Estimates, from a fitted model

Table. ML-estimated band gap [electronvolts].
Sb3Se2FO11 is 4.04
Cs2SnBr0.38Cl5.62 (#225) is 4.29
BeSiAg2Se4 is 2.77
PPdSe0.03S0.97 is 1.35
Sr2P7Cl is 2.08
Cu0.62Al0.9Se2.38 is 1.38
Cd2S4Si is 3.09
SbHV2O7 is 2.02
Sr0.94Ba0.06Ti2O5 (#5) is 3.39
As2Se2.8S0.2 is 1.85
CdLiCO3F is 5.45
LiGe2As3 is 1.02
SrBa6O(AsO4)4 is 5.09
K2CeGaS4 is 2.62
Na2ZnSn2Se6 is 2.14
KS3 is 2.39